Estimated by a model fitted to DFT

Crystal & Method & Remark & Work of separation (WoS) [J m-2] \\
\hline
Mg (0001) [P6$_3$/mmc]/LaFeO$_3$ (100) [Pnma] junction & ML-predicted r2SCAN+rVV10 & this method failed a lab check: work of separation & 1.27 \\